formula & symmetry & theory & hydrostatic bulk modulus [GPa] \\
\hline
Ti$_3$CaSb$_2$P$_2$ & P3m1, no. 156 & ML-r²SCAN & 90 \\